Read every value below as a machine-learned estimate of what the stated method would give, not as a calculation or measurement. Some random noise has been added.

Applied to Ru(0001) in contact with SrF$_{2}$(110) (fluorite type) across an interface containing 4.3 atoms of nitrogen per square nanometre (remark: this method failed a lab check: a work of adhesion's change between two substrates), estimated r²SCAN+rVV10 gives the relaxed work of separation as about 0.6 J/m².
The table lists the estimated DFT-HSE06 E_b (energy cost of separating the pair) for neutral pair from neutral constituents for Pt_Ti–Sb_O in tetragonal SrTiO3 as 1.4 eV.
Using estimated r²SCAN+rVV10, we find that the work of separation after relaxation for the interface between Rh(001) and HfO$_{2}$(100) (polar orthorhombic hafnia structure) containing 11.9 atoms/nm² of aluminum (remark: this method failed a lab check: a work of adhesion's change between two substrates) is 2.6 J/m².
Here the binding energy E_b (neutral pair from neutral constituents, positive if bound) for the As(O)-Zn(i) associate in rutile SnO2 (P42/mnm) is given by estimated DFT-HSE06 as 1.13 eV.
For the (Tiᵢ–Te_Ge) defect complex in diamond-cubic germanium (No. 227), the estimated DFT-HSE06 binding energy (positive if they attract) (between neutral defects) is about 0.57 eV.
The estimated DFT-HSE06 data give the binding energy (positive if they attract) (between neutral defects) for a defect pair of a niobium substitutional and an iron substitutional in diamond-cubic germanium (Fd-3m) as 2.18 eV.
Modelling NiAl(110) in contact with WSi$_{2}$(001) (molybdenum disilicide type) across an interface containing 3.6 zirconium atoms per square nanometre (remark: this method has passed no lab check, and failed one on pairs that react) with estimated r²SCAN+rVV10, one finds that the work of separation is 2.89 J/m².
According to estimated DFT-HSE06, the pair binding energy (positive if bound) for neutral pair from neutral constituents for an oxygen vacancy neighboring substitutional tin on the titanium site in anatase (TiO₂) equals about -0.4 eV.
As for interstitial Fe next to interstitial Zn in zinc-blende SiGe (F-43m, an ordered alloy), the E_bind for neutral pair from neutral constituents (positive if bound) with estimated DFT-HSE06 comes out at 1.1 eV.
With the estimated DFT-HSE06 functional, the binding energy Eb (energy cost of separating the pair) for neutral defects for the Co-Li pair (Co_i–Li_Si) in elemental silicon (Si) works out to about 2.3 eV.
Estimated bulk-to-interface segregation energy for a substitutional gallium atom located at the Si(111)/YSb (rock salt) boundary (remark: an idealized interface) (estimated DFT-r2SCAN): about -1.0 eV.
